Estimates, from a fitted model

# ML-estimated point of fusion [K]; ML-estimated modulus of elasticity [GPa]; ML-estimated volume per atom V₀ [Å³]; ML-estimated formation enthalpy [eV/atom]; ML-estimated thermal conductivity [W/(m K)]
LiBrO3 567 48.0 13.27 -0.74 1.4
PtB2 1660 242 9.63 -0.08 41
PbCa3F8 1476 96 14.16 -3.73 2.0
Ge3S5 842 32.6 24.0 -0.41 3.5
Rb3Hg3BiI6Br6 594 15.1 39.1 -0.93 0.21
Na2TeCl6 696 18.7 27.2 -1.28 0.69
Y3TaCo3 1273 73 19.84 -0.19 3.0
Mn2Ge 1212 136 13.61 -0.18 7.0
Cs2P (Pnma) 852 18.2 39.5 -0.50 0.57
BaAl2GeS6 1323 55 23.3 -1.37 1.0
K9Cd3In2I6Br15 700 17.9 35.2 -1.44 0.36
Na8CeO6 1287 87 14.18 -2.01 3.6
K2NdCl5 903 27.9 28.0 -2.50 0.9
Eu3DyTl3I12 854 19.7 42.9 -1.45 0.43
Er4Ti3O12 2172 249 11.60 -3.68 2.1
La2S1.2Te1.8 1820 69 30.2 -2.09 1.4
PbCl2S2O2 568 27.5 21.5 -1.01 0.9
Sr2Al2Si0.85Ge0.15O7 1975 129 13.81 -3.41 2.0
Sb2I9Ag3Cl16 394 13.9 32.6 -0.50 0.51
CoNiGe (Pnma) 1248 178 11.73 -0.24 12
H8SiO6 500 38.8 8.55 -1.48 1.7
CsTl2HSeO5 759 23.9 18.89 -1.12 0.58
Dy2B4S9 1258 82 17.88 -1.14 2.1
KSn2Br5 595 20.6 31.9 -1.13 0.50
Nd26In9Cu8 1035 54 28.2 -0.39 3.0
Ba3BiCd2P7O24 1332 83 13.82 -2.56 1.4
K3CeBr6 910 18.9 36.9 -2.12 0.74
MnInGaS4 1355 52 23.2 -0.89 2.7
Na0.2Sn0.8ReO4 1491 198 12.08 -1.77 4.3
LuV2 1545 73 18.45 0.00 10
Nb4CdPd 1734 179 17.63 -0.11 24
Rb2CeAs2Se8 847 24.1 30.4 -0.87 0.61